Machine-learning estimates, not calculations

- 4H-SiC in P63mc, vacancy of C next to interstitial Cl: ML-estimated HSE06 (remark: shallow levels aren't counted) transition level below conduction band (+2/+1) 2.22 eV